Surrogate-model predictions for real and hypothetical materials

We ran ML-DFT-r2SCAN on Nd$_2$O$_6$S (I4$_1$/acd) and found that its shear modulus is 54 GPa. When Co$_6$GaTa$_6$ (R$\bar{3}$m) is calculated with ML-DFT-r2SCAN, the shear modulus is 104 GPa. We ran ML-DFT-r2SCAN on CaLa$_2$RuY (P4/mmm) and found that its shear modulus is 20 GPa. We ran ML-DFT-r2SCAN on Mg2Cu4NiAu3 (R-3m) and found that its shear modulus is 36 GPa. When Bi2Mo9Ir9Pd (P63/m) is calculated with ML-DFT-r2SCAN, the shear modulus is 95 GPa. We ran ML-DFT-r2SCAN on GeLa$_4$OZn (I4/mcm) and found that its shear modulus is 28 GPa. We ran ML-DFT-r2SCAN on KNaO$_6$Sb$_2$ (R$\bar{3}$) and found that its shear modulus is 32 GPa. When SrPtZnAl2 (I4mm) is calculated with ML-DFT-r2SCAN, the shear modulus is 34 GPa. We ran ML-DFT-r2SCAN on AgPd$_3$Sn$_4$Y$_2$ (P$\bar{4}$m2) and found that its shear modulus is 20 GPa. We ran ML-DFT-r2SCAN on Ag$_5$Ca (Cm) and found that its shear modulus is 23 GPa. When Hf2Zr3ScTi6N9 (Pm) is calculated with ML-DFT-r2SCAN, the shear modulus is 142 GPa. We ran ML-DFT-r2SCAN on Ac3Hf3Cu4Te6S8 (C2/m) and found that its shear modulus is 22 GPa. When C$_6$IrMg$_4$Sc$_3$Ti$_4$ (P1) is calculated with ML-DFT-r2SCAN, the shear modulus is 58 GPa. When Co$_3$GeZr$_2$ (R$\bar{3}$m) is calculated with ML-DFT-r2SCAN, the shear modulus is 80 GPa. We ran ML-DFT-r2SCAN on C$_8$Mg$_3$N$_{11}$Ti$_8$U$_9$ (Cmmm) and found that its shear modulus is 117 GPa. When La$_2$PdZn (Pmma) is calculated with ML-DFT-r2SCAN, the shear modulus is 18 GPa.